Output of a DFT surrogate for known or invented materials (not simulated directly).

hexagonal Ti₄ZnC₃ [P6₃/mmc] by ML-r²SCAN => shear elastic modulus 113 GPa
monoclinic HfTaCo₂Te₆ [C2/m] by ML-r²SCAN => shear elastic modulus 18.0 GPa
hexagonal Y₄Ti₂SnBi [P6₃/mmc] by ML-r²SCAN => shear elastic modulus 36.5 GPa
cubic Y₄InTe₃ [I4̄3m] by ML-r²SCAN => shear elastic modulus 33.0 GPa